Predictions of a model fitted to DFT for materials that may not exist.

Compound & Theory & Free energy of segregation to grain boundaries [eV] \\
\hline
titanium in palladium at 550 K & ML-r2SCAN & -0.02 \\
tin in tantalum at 550 K & ML-r2SCAN & -0.45 \\
platinum in gold at 550 K & ML-r2SCAN & -0.06 \\
boron in molybdenum at 650 K & ML-r2SCAN & -2.94 \\
palladium in cobalt at 400 K & ML-r2SCAN & -0.32 \\
technetium in molybdenum at 900 K & ML-r2SCAN & -0.34 \\
Fe in Pt at 600 K & ML-r2SCAN & 0.08 \\
barium in molybdenum at 750 K & ML-r2SCAN & -2.52 \\
thallium in palladium at 700 K & ML-r2SCAN & -0.26 \\
Hg in W at 600 K & ML-r2SCAN & -1.77 \\
gallium in aluminum at 700 K & ML-r2SCAN & -0.24 \\
tin in aluminum at 550 K & ML-r2SCAN & -0.67 \\